Machine-learning estimates, not calculations

compound; functional; interface separation energy [J/m2]
Sb2Te(0001) on a ThRh3(111) substrate; ML-estimated r2SCAN+rVV10; 2.29
PdS(001) on a CaMg2N2(0001) substrate; ML-estimated r2SCAN+rVV10; 1.45